{"formula": "Zn2GeF6", "sg": "P-31m", "xc": "ML-DFT (r2SCAN)", "electron mass (in the ab plane) [m_e]": 0.58}
{"formula": "Tl2Hf(NbO3)6", "sg": "R-3", "xc": "ML-DFT (r2SCAN)", "electron mass (in the ab plane) [m_e]": 4.9}
{"formula": "Na2ZnTiO4", "sg": "I-4", "xc": "ML-DFT (r2SCAN)", "electron mass (in the ab plane) [m_e]": 0.64}
{"formula": "Cd2AmSbO6", "sg": "R-3m", "xc": "ML-DFT (r2SCAN)", "electron mass (in the ab plane) [m_e]": 0.50}
{"formula": "TaPuMoO6", "sg": "P-31c", "xc": "ML-DFT (r2SCAN)", "electron mass (in the ab plane) [m_e]": 8.2}
{"formula": "Zn3GeCl8", "sg": "R-3m", "xc": "ML-r2SCAN+U+rVV10", "electron mass (in the ab plane) [m_e]": 0.50}
{"formula": "Mg5Ni3S8", "sg": "R-3m", "xc": "ML-r2SCAN+U", "electron mass (in the ab plane) [m_e]": 1.29}
{"formula": "Ba3Mg2Cd2Sb4", "sg": "P-3m1", "xc": "ML-r2SCAN+rVV10", "electron mass (in the ab plane) [m_e]": 0.283}
{"formula": "TlV3O6(SO3)2", "sg": "P6_3", "xc": "ML-DFT (r2SCAN)", "electron mass (in the ab plane) [m_e]": 12.1}
{"formula": "BaGa2Se4", "sg": "P4/nbm", "xc": "ML-r2SCAN+rVV10", "electron mass (in the ab plane) [m_e]": 0.37}
{"formula": "ZnS2O6F2", "sg": "P-3", "xc": "ML-r2SCAN+rVV10", "electron mass (in the ab plane) [m_e]": 0.59}
{"formula": "SrInClO6", "sg": "P-31c", "xc": "ML-DFT (r2SCAN)", "electron mass (in the ab plane) [m_e]": 0.59}